ML-r2SCAN+rVV10 gives the As–La antisite pair in AsLaSe₃ (Pmna, #53) (charge: 0) a site-exchange energy for two neighboring atoms of 1.46 eV.
ML-DFT-HSE06 gives Ni₂S (P3̄m1, #164) an estimated energy band gap of 0.00 eV.